Surrogate-model predictions

| formula | space group | case | theory | result |
|---|---|---|---|---|
| GeO2 | P3121 | As migration by the interstitial mechanism, α-quartz, charge +5 | ML-HSE06 | migration barrier 1.53 eV |
| GaAs | F-43m | F(As) diffusing via V(As) in charge state +3, zinc-blende | ML-estimated HSE06 | diffusion barrier 2.2 eV |
| La2O3 | - | diffusing Co interstitials [+2], hexagonal | ML-predicted r2SCAN | migration barrier 1.04 eV |
| Y3Al5O12 | Ia-3d | As migration by the interstitial mechanism, garnet, charge +1 | ML-estimated r2SCAN | migration barrier 0.78 eV |
| AlN | P63mc | Hf hopping via vacancies, wurtzite, on Al's site, paired with a vacancy of Al, charge -2 | estimated r2SCAN | energy barrier for diffusion (excluding formation) 2.69 eV |
| bcc Nb | - | In substituting Nb and migrating via a Nb vacancy | ML-estimated r2SCAN | rate-limiting migration barrier 1.04 eV |
| SnO | - | mobile interstitial Ta with charge +3, tetragonal | ML-r2SCAN | rate-limiting migration barrier 1.24 eV |
| diamond | - | S on interstitial sites with charge -2 | ML-predicted r2SCAN | kinetic barrier to long-range diffusion 3.66 eV |